Estimates for ideal, clean interfaces

Within estimated r²SCAN+rVV10, pyrite-type RuSe2 (100) covered by cubic Fe4N (100) (remark: this method failed a lab check: work of separation) is found to have a work of separation of 2.91 J/m². Within estimated r²SCAN+rVV10, cubic LaP (100) covered by fcc Pt (111) (remark: this method failed a lab check: work of separation) is found to have a work of separation of 2.65 J/m². Fd-3m YNi2(100) on Fm-3m NaCl(100) was studied in estimated r²SCAN+rVV10 (remark: this method failed a lab check: work of separation), where its work of separation equals 0.44 J/m². monoclinic TaSb2 (20-1) covered by NaCl-type HoAs (100) was studied in estimated r²SCAN+rVV10, where its work of separation equals 0.86 J/m². I4/mmm Gd2BiO2(001) on Fd-3m YPt2(110) was studied in estimated r²SCAN+rVV10, where its work of separation equals 2.89 J/m². a film of Ca (001) on MnP-type PdSi (011) was studied in estimated r²SCAN+rVV10 (remark: this method has passed no lab check, and failed one on pairs that react), where its work of separation equals 2.35 J/m². I41/amd YSi2(001) on Pm-3m ScPt(110) was studied in estimated r²SCAN+rVV10, where its work of separation equals 2.35 J/m². cubic GaSb (100) covered by cubic Ti2C (100) was studied in estimated r²SCAN+rVV10 (remark: this method failed a lab check: work of separation), where its work of separation equals 2.15 J/m². Within estimated r²SCAN+rVV10, hexagonal Ru (10-10) covered by L12 ThRh3 (110) is found to have a work of separation of 4.63 J/m². B2 HoMg (100) covered by orthorhombic NbB (010) was studied in estimated r²SCAN+rVV10, where its work of separation equals 3.16 J/m². Within estimated r²SCAN+rVV10, tetragonal Ga2Te5 (100) covered by hexagonal PbI2 (0001) is found to have a work of separation of 0.17 J/m². Within estimated r²SCAN+rVV10, P63/mmc AuSn(10-10) on P63/mmc Zr(10-10) is found to have a work of separation of 2.85 J/m². Within estimated r²SCAN+rVV10, Immm V3B4(110) on I41/amd MoB(001) is found to have a work of separation of 4.98 J/m². fcc Ac (100) covered by orthorhombic NiSi (001) was studied in estimated r²SCAN+rVV10, where its work of separation equals 2.85 J/m². tetragonal CoGa3 (111) covered by hexagonal TaS2 (0001) was studied in estimated r²SCAN+rVV10, where its work of separation equals 1.21 J/m². orthorhombic RuP2 (001) covered by cubic Laves phase YNi2 (111) was studied in estimated r²SCAN+rVV10 (remark: this method failed a lab check: work of separation), where its work of separation equals 3.52 J/m². Within estimated r²SCAN+rVV10, cubic Ta3Al2C (100) covered by tetragonal TaMoN (001) is found to have a work of separation of 3.27 J/m². Within estimated r²SCAN+rVV10, I4/mcm Ni2B(101) on P63/mmc MoSe2(0001) (remark: this method failed a lab check: work of separation) is found to have a work of separation of 1.07 J/m². Within estimated r²SCAN+rVV10, cubic HfC (100) covered by fluorite-type PrH2 (111) is found to have a work of separation of 1.75 J/m². hexagonal Nd2O3 (01-11) covered by rhombohedral RbTmO2 (10-14) was studied in estimated r²SCAN+rVV10, where its work of separation equals 1.3 J/m². Fm-3m InTe(110) on Fm-3m ZrO2(110) was studied in estimated r²SCAN+rVV10 (remark: this method failed a lab check: work of separation), where its work of separation equals 0.89 J/m². Within estimated r²SCAN+rVV10, a film of CuPd (110) on molybdenum disilicide-type MoSi2 (101) (remark: this method has passed no lab check, and failed one on pairs that react) is found to have a work of separation of 3.94 J/m². Y(0001) on LaScO3(001) (orthorhombic perovskite structure) was studied in estimated r²SCAN+rVV10 (remark: this method failed a lab check: a work of adhesion's change between two substrates), where its work of separation equals 1.97 J/m². a film of Fe (110) on B-ended aluminium diboride-type ScB2 (0001) was studied in estimated r²SCAN+rVV10 (remark: this method has passed no lab check, and failed one on pairs that react), where its work of separation equals 5.5 J/m². R-3m Sb2Te2Se(0001) on Fm-3m NaBr(100) was studied in estimated r²SCAN+rVV10, where its work of separation equals 0.21 J/m². Within estimated r²SCAN+rVV10, cubic CaS (100) covered by sodalite-type Ca4Al6O13 (100) is found to have a work of separation of 0.84 J/m². Within estimated r²SCAN+rVV10, cubic ZrB12 (110) covered by hexagonal Zr (10-10) is found to have a work of separation of 5.15 J/m². cubic CdTe (111)A covered by hexagonal Ni3N (0001) was studied in estimated r²SCAN+rVV10 (remark: this method failed a lab check: work of separation), where its work of separation equals 1.77 J/m². Pm-3m LaCd(100) on Fm-3m SrS(100) was studied in estimated r²SCAN+rVV10 (remark: this method failed a lab check: work of separation), where its work of separation equals 0.78 J/m². Within estimated r²SCAN+rVV10, Fd-3m Si(111) on Fm-3m Li2S(111) is found to have a work of separation of 0.5 J/m². I4mm BaSrTi2O6(100) [perovskite (110)] on F-43m AgI(110) was studied in estimated r²SCAN+rVV10, where its work of separation equals 0.62 J/m². Within estimated r²SCAN+rVV10, I4/mmm Ba2ZrS4(001) on P42/ncm AuI(001) is found to have a work of separation of 0.28 J/m².